Machine-learning estimates for real and hypothetical materials:

ML-BEEF-vdW, on RPBE's structures run on (121) orthorhombic MnIr6Ga5 surface (Immm) finished: adsorption energy of O by BEEF-vdW = 0.42 eV
ML-r²SCAN with HSE06 band edges run on monoclinic aluminum niobate (C2/m), interstitial H atom (remark: further charges may be stable) finished: transition level above valence band (+1/0) = 4.07 eV